Surrogate-model predictions

ML-estimated r²SCAN+rVV10 run on hexagonal CdS(0001)A on Bi2Te2S(0001) finished: ideal work of separation = 0.25 J/m2
ML-estimated r²SCAN+rVV10 run on SrMg2Bi2(0001) on Sr3V2O8(0001) finished: ideal work of separation = 0.83 J/m2
ML-estimated r²SCAN+rVV10 run on TaO2(100) on SiO2(101) (P41212) (remark: this method failed a lab check: work of separation) finished: ideal work of separation = 2.76 J/m2
ML-estimated r²SCAN+rVV10 run on R-3c NaNO3(0001) on R-3c InF3(0001) finished: ideal work of separation = 0.4 J/m2
ML-estimated r²SCAN+rVV10 run on Ni3S2(10-11) on Ir(100) finished: ideal work of separation = 3.14 J/m2
ML-estimated r²SCAN+rVV10 run on Pnma Pt3Ge2(100) on Fm-3m CdF2(111) (remark: this method failed a lab check: work of separation) finished: ideal work of separation = 0.69 J/m2
ML-estimated r²SCAN+rVV10 run on MoP(10-10) on LaRh(111) finished: ideal work of separation = 2.76 J/m2
ML-estimated r²SCAN+rVV10 run on TaP(103) on Sr2NBr(10-14) (remark: this method failed a lab check: work of separation) finished: ideal work of separation = 1.04 J/m2
ML-estimated r²SCAN+rVV10 run on DyH2(110) on LaRh2(100) finished: ideal work of separation = 2.44 J/m2
ML-estimated r²SCAN+rVV10 run on C2/c Cu6Sn5(001) on P4/mmm FePt(001) finished: ideal work of separation = 3.39 J/m2
ML-estimated r²SCAN+rVV10 run on MgPd(100) on Mo(111) finished: ideal work of separation = 3.74 J/m2
ML-estimated r²SCAN+rVV10 run on NbAs(001) on PrScO3(101) (remark: this method failed a lab check: work of separation) finished: ideal work of separation = 1.87 J/m2